Surrogate-model predictions

At the ML-predicted DFT-HSE06 level, substitutional selenium on the germanium site neighboring fluorine at an interstitial site in zinc blende SiGe (an ordered alloy) shows an E_bind (Se_Ge^{0} + F_i^{-} -> (Se_Ge-F_i)^{-}, energy released on pairing) of 0.44 eV.
At the surrogate DFT-HSE06 level, B on Al's site next to interstitial C in wurtzite AlN (space group P63mc) shows an E_bind (B_Al^{0} + C_i^{-} -> (B_Al-C_i)^{-}, energy released on pairing) of 1.63 eV.
According to surrogate DFT-HSE06, carbon at an interstitial site neighboring interstitial gallium in wurtzite gallium nitride has an E_bind (C_i^{0} + Ga_i^{2+} -> (C_i-Ga_i)^{2+}, energy released on pairing) of 2.33 eV.
At the ML-predicted DFT-HSE06 level, substitutional copper on the zinc site neighboring substitutional lanthanum on the zinc site in wurtzite zinc oxide shows an E_bind (Cu_Zn^{0} + La_Zn^{+} -> (Cu_Zn-La_Zn)^{+}, energy released on pairing) of 0.16 eV.
According to estimated DFT-HSE06, substitutional barium on the zirconium site neighboring substitutional manganese on the zirconium site in HZO (space group Pc) (an ordered alloy) (remark: shallow levels aren't counted) has an E(-/0) - E_VBM of 1.65 eV.
According to estimated DFT-r2SCAN, platinum hopping between interstitial positions in zinc blende ZnTe (space group F-43m) (2+ charge state) has a migration barrier of 0.81 eV.
At the ML-predicted DFT-r2SCAN level, Cl migration by the vacancy mechanism in BN (space group F-43m) (zinc-blende, on N's site, paired with a vacancy of N, charge -1) shows a migration barrier of 7.48 eV.
At the ML-estimated DFT-HSE06 level, substitutional magnesium on the titanium site neighboring fluorine at an interstitial site in anatase (titanium dioxide) (remark: shallow levels aren't counted) shows an E(-/0) - E_VBM of 1.12 eV.
According to ML-estimated DFT-HSE06, K on Ga's site next to Ta on Ga's site in zinc-blende GaSb (space group F-43m) (remark: shallow levels aren't counted) has an E_CBM - E(2-/-) of 0.42 eV.
At the ML-DFT-HSE06 level, substitutional carbon on the calcium site neighboring copper at an interstitial site in fluorite calcium fluoride (remark: shallow levels aren't counted) shows an E_CBM - E(3+/4+) of 6.94 eV.
According to ML-predicted DFT-HSE06, substitutional iron on the aluminum site neighboring substitutional niobium on the aluminum site in corundum (alumina) (remark: shallow levels aren't counted) has an E(0/+) - E_VBM of 4.1 eV.
According to surrogate DFT-HSE06, a silicon-on-hafnium antisite defect neighboring interstitial oxygen in zircon-type hafnium silicate (remark: shallow levels aren't counted) has an E_CBM - E(2-/0) of 4.03 eV.